{"formula": "β-Al1.5In0.25Ga0.25O3/β-Al1.25In0.25Ga0.5O3, (001) orientation, at the in-plane lattice constant of β-AlGaO3", "xc": "an ML model of a dielectric-dependent hybrid + spin-orbit coupling", "remark": "this method failed a lab check", "conduction band step from β-Al1.5In0.25Ga0.25O3 to β-Al1.25In0.25Ga0.5O3 [eV]": -0.2}